{"formula": "orthorhombic HfZnGaAl(001) slab", "sg": "Pmmm", "xc": "an ML model of the study of adsorption in HSE06+D4 (starting from r2SCAN's structures)", "adsorption energy of H by HSE06+D4 [eV]": -0.5}